formula  symmetry  theory  result
V3CoIrRu3Rh  P4/mmm, no. 123  ML-r²SCAN  formation energy with SOC -0.26 eV/atom
Cu4V2O9  P-3c1, no. 165  ML-r²SCAN  birefringence 0.225
Y2Pd6Al  R-3m, no. 166  ML-r²SCAN  density of states at the Fermi energy 0.287 per eV per atom
Zn3Cr3GaAu2O12  P4122, no. 91  ML-r2SCAN+U  C44 70.5 GPa